ML estimates for materials that may not exist (not simulated directly)

Au2Ga contact on AlN(0001) | ML-r2SCAN with HSE06 band edges (remark: this method failed a lab check) | electron barrier height 2.48 eV